- single-layer HfSe2 supported on NiTe2: ML-r²SCAN+rVV10 with HSE06 band edges (remark: this method failed a lab check) n-type Schottky barrier 0.2 eV
- single-layer MoSi2N4 supported on Pt3Sn(111): ML-r²SCAN+rVV10 with HSE06 band edges (remark: this method failed a lab check) n-type Schottky barrier 0.9 eV
- single-layer ZrS3 supported on RhTe2: ML-r²SCAN+rVV10 with HSE06 band edges (remark: this method failed a lab check) n-type Schottky barrier 0.5 eV
- single-layer ZrSe2 supported on Cu(110): ML-r²SCAN+rVV10 with HSE06 band edges (remark: this method failed a lab check) n-type Schottky barrier 0.2 eV
- single-layer HfSe2 supported on Pt(111): ML-r²SCAN+rVV10 with HSE06 band edges (remark: this method failed a lab check) n-type Schottky barrier 0.5 eV
- single-layer MoTe2 supported on Tl(0001): ML-r²SCAN+rVV10 with HSE06 band edges (remark: this method failed a lab check) n-type Schottky barrier 0.4 eV
- single-layer PdSe2 supported on Ti(10-11): ML-r²SCAN+rVV10 with HSE06 band edges (remark: this method failed a lab check) n-type Schottky barrier 1.2 eV
- single-layer ZrS3 supported on Pb(110): ML-r²SCAN+rVV10 with HSE06 band edges (remark: this method failed a lab check) n-type Schottky barrier 0.1 eV
- monolayer ZrSe2 on Ti2CCl2: ML-r²SCAN+rVV10 with HSE06 band edges (remark: this method failed a lab check) n-type Schottky barrier 0.2 eV
- single-layer h-BN supported on Re(10-10): ML-r²SCAN+rVV10 with HSE06 band edges (remark: this method failed a lab check) n-type Schottky barrier 2.4 eV
- single-layer α-In2Se3 (octahedral In down) supported on HfSiS: ML-r²SCAN+rVV10 with HSE06 band edges (remark: this method failed a lab check) n-type Schottky barrier -0.2 eV
- single-layer antimonene supported on AuIn2(111): ML-r²SCAN+rVV10 with HSE06 band edges (remark: this method failed a lab check) n-type Schottky barrier 0.7 eV
- single-layer PdS2 supported on PtTe: ML-r²SCAN+rVV10 with HSE06 band edges (remark: this method failed a lab check) n-type Schottky barrier 0.8 eV
- single-layer PbI2 supported on Ag(100): ML-r²SCAN+rVV10 with HSE06 band edges (remark: this method failed a lab check) n-type Schottky barrier -0.2 eV
- single-layer MoSSe (S side down) supported on Ga(010): ML-r²SCAN+rVV10 with HSE06 band edges (remark: this method failed a lab check) n-type Schottky barrier 0.4 eV
- single-layer PtSe2 supported on Ru(0001): ML-r²SCAN+rVV10 with HSE06 band edges (remark: this method failed a lab check) n-type Schottky barrier 1.1 eV
- single-layer PtTe2 supported on Pt3Sn(111): ML-r²SCAN+rVV10 with HSE06 band edges (remark: this method failed a lab check) n-type Schottky barrier 0.9 eV
- single-layer BiOBr supported on Bi(0001): ML-r²SCAN+rVV10 with HSE06 band edges (remark: this method failed a lab check) n-type Schottky barrier -0.3 eV
- single-layer arsenene supported on Pb(100): ML-r²SCAN+rVV10 with HSE06 band edges (remark: this method failed a lab check) n-type Schottky barrier 0.6 eV
- single-layer MoSSe (S side down) supported on IrTe2: ML-r²SCAN+rVV10 with HSE06 band edges (remark: this method failed a lab check) n-type Schottky barrier 0.6 eV
- monolayer BiOCl on TiSe2: ML-r²SCAN+rVV10 with HSE06 band edges (remark: this method failed a lab check) n-type Schottky barrier 0.8 eV
- monolayer PtTe2 on HfTe2: ML-r²SCAN+rVV10 with HSE06 band edges (remark: this method failed a lab check) n-type Schottky barrier 0.8 eV
- single-layer GeSe supported on HfTe2: ML-r²SCAN+rVV10 with HSE06 band edges (remark: this method failed a lab check) n-type Schottky barrier 1.6 eV
- single-layer antimonene supported on Pd(110): ML-r²SCAN+rVV10 with HSE06 band edges (remark: this method failed a lab check) n-type Schottky barrier 1.0 eV